ML estimates for materials that may not exist

P6_3mc AlP (11-20) covered by P6_3/mmc Mg (10-10) | ML-r2SCAN+rVV10 | shortest distance across 2.53 Å
cubic MoZn22 (No. 227) | ML-r²SCAN | sunlight absorbed by an opaque piece 33.0 %